Output of a DFT surrogate for known or invented materials (not calculations):

When Dy5I7 (space group C2/m) is calculated with ML-r²SCAN, the rms band velocity at the Fermi level is 2.31 ×10⁵ m/s.
When KBiC$_2$O$_6$ (space group C2/c, no. 15) is calculated with ML-r²SCAN, the zero-point energy (ZPE) is 95 meV per atom.